Ag2HgSiSeS3 (Cm) by ML-r²SCANh -> formation energy from the elements -0.42 eV atom⁻¹
Sc2Ge3 (Immm) by ML-r²SCAN -> formation energy from the elements -0.63 eV atom⁻¹
Zn15Cu16SnTe32 (I-4m2) by ML-HSE06 -> formation energy from the elements -0.36 eV atom⁻¹
CaGd2Po4 (P2/m) by ML-r²SCAN+rVV10 -> formation energy from the elements -1.43 eV atom⁻¹
Pb3MoS6 (C2/c) by ML-r²SCAN+rVV10 -> formation energy from the elements -0.59 eV atom⁻¹
C10H16Cl2N4 (C2/c) by ML-r²SCAN+rVV10 -> formation energy from the elements -0.20 eV atom⁻¹
Ga3AlN4 (Cm) by ML-r²SCANh -> formation energy from the elements -0.91 eV atom⁻¹
AlZr2MoN5 (P3) by ML-r²SCAN -> formation energy from the elements -1.35 eV atom⁻¹